Output of a DFT surrogate for possibly hypothetical materials:

We ran ML-r²SCAN on magnetoplumbite-type SrCo12O19 (at 300 K) and found that its isotopically pure lattice thermal conductivity is 14.0 W/(m K).
We ran ML-r²SCAN+D4 on Cs2CeGa2AgI9 [P1] and found that its formation energy is -1.11 eV per atom.